Machine-learning estimates, not calculations

Fd-3m YNi2(100) on Pbcn BiVO4(010) | estimated r2SCAN+rVV10 (remark: this method failed a lab check: work of separation) | work of separation 2.1 J m-2
orthorhombic AlInN₂ (100) [wurtzite (11-20)]/rhombohedral BiFeO₃ (112̄0) junction | estimated r2SCAN+rVV10 | work of separation 3.2 J m-2